At the ML-r2SCAN+rVV10 with HSE06 band edges level, Pnma YScO3(001) contacted by I4/mmm WSi2(001) (remark: this method failed a lab check) shows an n-type barrier height of 2.37 eV.
At the ML-r2SCAN+rVV10 with HSE06 band edges level, P4/mmm K2PdCl4(100) contacted by P-3m1 PtSe2(0001) (remark: this method failed a lab check) shows an n-type barrier height of 1.83 eV.
According to ML-r2SCAN+rVV10 with HSE06 band edges, R-3 MgPdF6(0001) contacted by Fm-3m Co2MnSi(111) (remark: this method failed a lab check) has an n-type barrier height of 0.76 eV.
At the ML-r2SCAN+rVV10 with HSE06 band edges level, P63mc GaN(11-20) contacted by P6/mmm ThIr5(0001) (remark: this method failed a lab check) shows an n-type barrier height of 1.33 eV.
According to ML-r2SCAN+rVV10 with HSE06 band edges, F-43m GaN(110) contacted by I41/amd WB(001), fit 2 (remark: this method failed a lab check) has an n-type barrier height of 0.80 eV.
At the ML-r2SCAN+rVV10 with HSE06 band edges level, C2/c Nb2O5(100) contacted by Pm-3m MgAu(100) (remark: this method failed a lab check) shows an n-type barrier height of 0.18 eV.
At the ML-r2SCAN+rVV10 with HSE06 band edges level, P-3m1 Co2AlSi2(11-20) on F-43m ZnTe(110) (remark: this method failed a lab check) shows an n-type barrier height of 0.96 eV.
At the ML-r2SCAN+rVV10 with HSE06 band edges level, P63/mmc Ru2B3(10-10) on R-3m KNdTe2(0001) (remark: this method failed a lab check; 4f levels left out) shows an n-type barrier height of 1.78 eV.
According to ML-r2SCAN+rVV10 with HSE06 band edges, Fm-3m CaO(100) contacted by R-3m Bi(01-12) (remark: this method failed a lab check) has an n-type barrier height of 3.43 eV.
According to ML-r2SCAN+rVV10 with HSE06 band edges, Im-3 CoSb3(110) contacted by P63/mmc La(0001) (remark: this method failed a lab check) has an n-type barrier height of 0.65 eV.
At the ML-r2SCAN+rVV10 with HSE06 band edges level, R-3m PtCoO2(01-12) on R-3 CaSnF6(01-12) (remark: this method failed a lab check) shows an n-type barrier height of 1.91 eV.
At the ML-r2SCAN+rVV10 with HSE06 band edges level, Fm-3m GeTe(110) contacted by P6/mmm SrPd5(0001) (remark: this method failed a lab check) shows an n-type barrier height of 0.43 eV.
At the ML-r2SCAN+rVV10 with HSE06 band edges level, R-3m RbTmS2(0001) contacted by C2/c Cu6Sn5(110) (remark: this method failed a lab check; 4f levels left out) shows an n-type barrier height of 2.87 eV.
At the ML-r2SCAN+rVV10 with HSE06 band edges level, P63/mmc LaSeF(10-14) contacted by Fm-3m La(111), fit 3 (remark: this method failed a lab check) shows an n-type barrier height of -0.12 eV.
At the ML-r2SCAN+rVV10 with HSE06 band edges level, Pnma SrCO3(001) contacted by Pmmn Ag3Sn(100) (remark: this method failed a lab check) shows an n-type barrier height of 3.54 eV.
At the ML-r2SCAN+rVV10 with HSE06 band edges level, Cmcm La3TaO7(001) contacted by I4/mmm TaNi2(001) (remark: this method failed a lab check) shows an n-type barrier height of 1.66 eV.
At the ML-r2SCAN+rVV10 with HSE06 band edges level, P3121 GaPO4(0001) contacted by P63/mmc Re(0001) (remark: this method failed a lab check) shows an n-type barrier height of 2.15 eV.
According to ML-r2SCAN+rVV10 with HSE06 band edges, Fm-3m HfO2(111) contacted by P4/mmm CoPt(100) (remark: this method failed a lab check) has an n-type barrier height of 1.90 eV.
At the ML-r2SCAN+rVV10 with HSE06 band edges level, Fm-3m NaCl(100) contacted by Im-3m Mo(110) (remark: this method failed a lab check) shows an n-type barrier height of 1.86 eV.
At the ML-r2SCAN+rVV10 with HSE06 band edges level, I4/mmm OsAl2(001) contacted by Fm-3m Fe3Si(100) (remark: this method failed a lab check) shows an n-type barrier height of 0.47 eV.
At the ML-r2SCAN+rVV10 with HSE06 band edges level, Fm-3m PbSe(100) contacted by P63/mmc Ti(0001) (remark: this method failed a lab check) shows an n-type barrier height of -0.04 eV.
At the ML-r2SCAN+rVV10 with HSE06 band edges level, Fm-3m NaCl(100) contacted by Fm-3m VN(100) (remark: this method failed a lab check) shows an n-type barrier height of 2.40 eV.
According to ML-r2SCAN+rVV10 with HSE06 band edges, I41/amd Sn(110) on P-3m1 Ce2N2Se(01-11) (remark: this method failed a lab check) has an n-type barrier height of 0.57 eV.
At the ML-r2SCAN+rVV10 with HSE06 band edges level, P21/m ZrSe3(001) contacted by P6/mmm YSi2(11-20) (remark: this method failed a lab check) shows an n-type barrier height of 0.18 eV.